| crystal | symmetry | functional | index of refraction |
|---|---|---|---|
| monoclinic CuHgMn₂O₆ | C2/m | ML-HSE06, on the structure from r²SCAN+U, of the electrons alone, at long wavelengths | 2.3 |
| monoclinic GaRb₂Br₅ | P2₁/m | ML-HSE06 | 1.7 |